Estimates, from a fitted model

# ML-estimated E_g [electron volts]; ML-estimated formation enthalpy [eV/atom]; ML-estimated thermal conductivity [W/m·K]
Y0.15Ce1.85O3 is 2.72 -3.79 2.8
CsGdHgS3 (cesium gadolinium mercury sulfide) is 3.19 -1.49 0.73
Ba0.02Sr1.98Sb2O7 is 4.30 -2.43 2.6
Ba2NiO6H5.92Na0.08 is 3.87 -1.68 1.8
Mn0.9Cd0.1Ga2S4 (manganese cadmium gallium sulfide) is 3.47 -0.95 3.4
BiCoOS0.4Se0.6 is 0.73 -0.76 2.1
PdSe1.92O0.08 is 0.64 -0.27 8
La0.2Er0.8TaNO2 is 1.82 -2.78 5.9
Na3NbS4 (sodium niobium sulfide) is 2.97 -1.27 1.2
Y3InS6 (yttrium indium sulfide) is 2.25 -1.96 1.8
Te1.41WSe0.59 is 0.86 -0.28 9
La2CdWO7 (lanthanum cadmium tungsten oxide) [P2_1/c] is 3.36 -2.90 1.6
Mg0.05Zn0.95F2 is 8.15 -2.71 5.9
K2Ga2SnS6 is 2.63 -1.05 1.2
TiSeO [P-3m1] is 0.45 -2.18 4.1
HgCu2SiSe4 is 1.26 -0.37 1.0
HgK0.2Se3Tl0.8Tm is 1.76 -1.08 0.50
Yb(InS2)3 is 1.35 -1.09 1.4
NaCl0.7I0.3 is 6.68 -1.91 2.0
TlGdCdS3 (thallium gadolinium cadmium sulfide) [Cmcm] is 2.48 -1.32 0.8
Co3Cl2S2 is 1.90 -0.74 3.2
CaMg2InN3 (calcium magnesium indium nitride) is 2.27 -0.75 5.5
B0.75Ho0.25As is 0.89 -0.36 19
Cd0.2In2.4Ag0.4Te2S2 is 1.17 -0.52 0.9
GaP0.34Sb0.66 is 1.09 -0.32 9
Cu2Si0.2Ge0.8Se3 is 1.07 -0.30 1.5
TaKSe2O7 [Cmcm] is 4.51 -1.83 1.6
Ba2SiFe2O6 is 2.40 -2.67 2.0
La0.384Al0.256In0.13Ga0.23N is 2.77 -1.21 2.8
Tl0.8In0.95Sn0.05Se2 (thallium indium tin selenide) is 1.66 -0.56 0.48
Cd3Te2Se is 1.40 -0.58 2.6
KLiO (potassium lithium oxide) [P4/nmm] is 4.06 -1.65 3.2